Machine-learning estimates, not calculations

We ran ML-r2SCAN on vacancy-mediated H_Si (V_Si partner) carrying total charge +1 in SiC (4H) and found that its migration barrier is 4.2 eV.